# Properties predicted by machine learning for real and hypothetical materials (not first-principles results)

crystal, method, remark, electron Schottky barrier [eV]
Pt (111)/AgAuF4 (100) interface, ML-r²SCAN+rVV10 with HSE06 band edges, this method failed a lab check, 1.14
Pmmn CuTe(001) on Cmcm TlI(010), ML-r²SCAN+rVV10 with HSE06 band edges, this method failed a lab check, 1.73
"TaN (11-20) (P-6m2)/NaF (100) interface, fit 2", ML-r²SCAN+rVV10 with HSE06 band edges, this method failed a lab check, 1.62
TaSb2 (10-1)/Gd2O3 (110) interface, ML-r²SCAN+rVV10 with HSE06 band edges, this method failed a lab check; 4f levels left out, 2.37
Ru5Si3 (010)/Lu2O3 (110) interface, ML-r²SCAN+rVV10 with HSE06 band edges, this method failed a lab check, 2.14
Fm-3m Rh(100) on P-3m1 Er2O2Se(01-11), ML-r²SCAN+rVV10 with HSE06 band edges, this method failed a lab check; 4f levels left out, 1.65
ThN (111)/ScCl3 (0001) interface, ML-r²SCAN+rVV10 with HSE06 band edges, this method failed a lab check, 0.74
PtSi (100)/Ge2As2Te5 (0001) interface, ML-r²SCAN+rVV10 with HSE06 band edges, this method failed a lab check, 0.11
I4/mcm CuAl2(211) on Fm-3m CdF2(111), ML-r²SCAN+rVV10 with HSE06 band edges, this method failed a lab check, 0.08
P63/mmc Co(10-10) on Fm-3m NaBr(100), ML-r²SCAN+rVV10 with HSE06 band edges, this method failed a lab check, 1.79
Os (10-10)/CaS (100) interface, ML-r²SCAN+rVV10 with HSE06 band edges, this method failed a lab check, 0.82
P-6m2 WC(10-10) on P4/nmm LaSF(001), ML-r²SCAN+rVV10 with HSE06 band edges, this method failed a lab check, 0.03